Estimated by a model fitted to DFT

K(110) on ZrO2(001) (baddeleyite structure) by ML-r2SCAN+rVV10 (remark: this method failed a lab check: a work of adhesion's change between two substrates) -> work of separation 0.7 J/m²
Fd-3m LaPt2(110) on Fm-3m Rh2P(110) by ML-r2SCAN+rVV10 -> work of separation 2.96 J/m²
Pd(111) on Si-ended CoSi(111) (FeSi structure) by ML-r2SCAN+rVV10 (remark: this method has passed no lab check, and failed one on pairs that react) -> work of separation 3.98 J/m²
Pnma SrZrO3(001) on Pm-3m CsPbCl3(100) by ML-r2SCAN+rVV10 -> work of separation 0.87 J/m²